- solid solution of carbon in molybdenum at a temperature of 750 K: ML-r²SCAN free energy of grain boundary segregation -2.23 eV
- tetragonal Ag2MgSnS4 (No. 82), Sb substituting for Sn (SbSn): ML-r2SCAN with HSE06 band edges (remark: further charges may be stable) (+/0) charge transition level above the VBM 1.25 eV
- cubic Sc8Ni3Ge8 (No. 217): ML-r²SCAN estimated band-gap energy 0.00 eV
- hexagonal ScGaO3 (No. 185), (11-20) face: ML-r²SCAN ionization potential 6.67 eV
- amorphous Ta94Co6 oxide: ML-r2SCAN+rVV10 (remark: a learned potential made the glass) density 7.45 g/cc
- Nb3Ge on GaN(0001): ML-r²SCAN interfacial energy γ 0.78 J m-2
- orthorhombic KB3CN2 (No. 38), neutral vacant N site (VN), N-rich chemical potentials: ML-r²SCAN E_f 6.92 eV
- tetragonal ThTeS4 (No. 88), (101) face: ML-PBEsol ionization potential 5.84 eV
- CuAu(101) on a Ti-terminated TiB2(0001) (aluminium diboride structure) substrate: ML-r2SCAN+rVV10 (remark: this method failed a lab check) separation work 4.26 J m-2
- tychite (Na6Mg2(CO3)4(SO4)): ML-r2SCANh ΔH_f -2.03 eV atom⁻¹
- hexagonal Al2TiSe5 (No. 186): ML-r2SCAN+rVV10 ΔH_f -1.05 eV atom⁻¹
- tetragonal Hf5Nb5Sn12S16O16 (No. 99): ML-r2SCAN+rVV10 bulk modulus K 67 GPa
- LiCaPO4 (P31c), O vacancy: ML-r2SCAN with HSE06 band edges (remark: further charges may be stable) (+/0) charge transition level above the VBM 2.68 eV
- RuO2 on AlGaN2(0001): ML-r2SCAN with HSE06 band edges (remark: this method failed a lab check) E_c − E_F at the interface 1.94 eV
- Ba0.5Ca0.5TiO3/Sr0.5Pb0.5TiO3 on NdScO3(001): an ML model of a dielectric-dependent hybrid with spin–orbit coupling (remark: this method failed a lab check) barrier height for electrons going from the first layer to the second layer 0.05 eV
- tetragonal Nb3Ru8Si5 (No. 139): ML-r²SCAN estimated band-gap energy 0.00 eV